Sc3FeO6 (111) (Ia-3)
functional: ML-r²SCAN
ionization potential: 5.69 eV

Ta2Nb2Ga14Ag12Se35 (P-4m2)
functional: ML-r2SCAN and r2SCAN+rVV10
static dielectric constant: 10.1

MnBi2MoO6 (C2/c)
functional: ML-r2SCAN+U
estimated band gap: 1.15 eV

Pb4SeCl6 (Cm)
functional: ML-HSE
estimated band gap: 2.98 eV